crystal & symmetry & theory & remark & highest Γ-point phonon frequency [1/cm] \\
\hline
chalcopyrite MgSiSb2 & - & ML-r2SCANh & without LO-TO splitting & 349 \\
monoclinic Sr6Mg2Sb2Te5 & C2/m & ML-HSEsol & without LO-TO splitting & 258 \\
monoclinic CdGeSbP & Cc & ML-r2SCAN+rVV10 & without LO-TO splitting & 361 \\
monoclinic CuTa2O6 & C2/m & ML-r2SCAN & without LO-TO splitting & 868 \\